| Compound | Space group | System | Functional | Remark | (1-/0) level relative to the valence band maximum [eV] |
|---|---|---|---|---|---|
| monoclinic Cu₄Cd₄Ge₂TeSe₆S₃ | #8 | copper-site vacancy | ML-r²SCAN with HSE06 band edges | further charges may be stable | 0.04 |
| tetragonal zinc germanium diarsenide | #122 | arsenic-site vacancy | ML-r²SCAN with HSE06 band edges | further charges may be stable | 0.38 |
| monoclinic Al₂Cu₂TeSe₃ | #5 | magnesium substitutional on aluminum | ML-r²SCAN with HSE06 band edges | further charges may be stable | 0.06 |
| orthorhombic lithium orthogermanate | #63 | chlorine substitutional on oxygen | ML-r²SCAN with HSE06 band edges | further charges may be stable | 4.71 |
| BaZnF4 | Cmc21 | S on F's site | ML-DFT-HSE06 | further charges may be stable | 2.90 |
| tetragonal aluminum orthotantalate | #109 | vanadium substitutional on tantalum | ML-r²SCAN with HSE06 band edges | further charges may be stable | 2.39 |
| triclinic ordered Ge₀.₁₈₇₅Si₀.₈₁₂₅ | #1 | aluminum substitutional on germanium | ML-r²SCAN with HSE06 band edges | further charges may be stable | 0.02 |
| monoclinic Ge₂SiO₆ | #15 | aluminum substitutional on silicon | ML-DFT-HSE06 | further charges may be stable | 1.52 |
| tetragonal MgAlAsO | #129 | lithium substitutional on magnesium | ML-r²SCAN with HSE06 band edges | further charges may be stable | 0.05 |
| rhombohedral Ga₄HgP₄Se | #160 | magnesium substitutional on gallium | ML-DFT-HSE06 | further charges may be stable | 0.02 |
| orthorhombic ScAuGeS₃ | #63 | zirconium substitutional on scandium | ML-r²SCAN with HSE06 band edges | further charges may be stable | 1.14 |
| orthorhombic MoCu₂O₄ | #70 | cobalt substitutional on molybdenum | ML-DD-RSH-CAM | further charges may be stable | 1.24 |
| tetragonal AlCd₂AgO₄ | #121 | nitrogen substitutional on oxygen | ML-DD-RSH-CAM | further charges may be stable | 2.22 |
| tetragonal GaMg₂CuS₄ | #121 | fluorine substitutional on sulfur | ML-r²SCAN with HSE06 band edges | further charges may be stable | 2.02 |
| monoclinic LuNdCa₂Li₂F₁₂ | #11 | lutetium-site vacancy | ML-DFT-HSE06 | further charges may be stable; 4f levels left out | 1.82 |
| monoclinic KSb | #14 | germanium substitutional on antimony | ML-DD-RSH-CAM | further charges may be stable | 1.05 |
| rhombohedral CdK₄SbP | #160 | silicon substitutional on phosphorus | ML-r²SCAN with HSE06 band edges | further charges may be stable | 1.11 |
| orthorhombic ordered CaTe₀.₇₅Se₀.₂₅ | #31 | tellurium-site vacancy | ML-r²SCAN+rVV10 with HSE06 band edges | further charges may be stable | 3.21 |
| monoclinic Cd₂AsCl₂ | #14 | selenium substitutional on chlorine | ML-r²SCAN+rVV10 with HSE06 band edges | further charges may be stable | 0.06 |
| AgAlO2 | Pna21 | Ni on O's site | ML-r²SCAN with HSE06 band edges | further charges may be stable | 2.40 |
| tetragonal ZrBeN₂ | #122 | antisite zirconium on the nitrogen sublattice | ML-DFT-HSE06 | further charges may be stable | 2.86 |
| monoclinic AgTl₂TaSeS₃ | #15 | antisite thallium on the tantalum sublattice | ML-r²SCAN+rVV10 with HSE06 band edges | further charges may be stable | 0.57 |
| tetragonal magnesium difluoride | #136 | copper interstitial defect | ML-DFT-HSE06 | further charges may be stable | 8.36 |
| chalcopyrite silver gallium ditelluride | - | gallium-site vacancy | ML-r²SCAN+rVV10 with HSE06 band edges | further charges may be stable | 0.10 |
| orthorhombic RhGaSe₃ | #62 | antisite selenium on the gallium sublattice | ML-r²SCAN+rVV10 with HSE06 band edges | further charges may be stable | 1.06 |
| NASICON-type NaHf₂As₃O₁₂ | - | carbon substitutional on arsenic | ML-r²SCAN with HSE06 band edges | further charges may be stable | 1.98 |
| monoclinic ZrN₂O₅ | #3 | boron substitutional on nitrogen | ML-r²SCAN+rVV10 with HSE06 band edges | further charges may be stable | 2.89 |
| monoclinic nickel(IV) oxide | #15 | nickel-site vacancy | ML-r²SCAN with HSE06 band edges | further charges may be stable | 1.52 |
| BaCa(CO3)F2 | P63/m | F vacancy | ML-DD-RSH-CAM | further charges may be stable | 8.67 |
| hexagonal molybdenum dinitride | #194 | calcium substitutional on nitrogen | ML-DFT-HSE06 | further charges may be stable | 0.56 |
| cubic ordered BeTe₀.₇₅Se₀.₂₅ | #215 | lithium substitutional on beryllium | ML-DFT-HSE06 | further charges may be stable | 0.14 |
| monoclinic Zn₄Cu₂Ba₉O₁₄ | #12 | germanium substitutional on zinc | ML-r²SCAN with HSE06 band edges | further charges may be stable | 3.09 |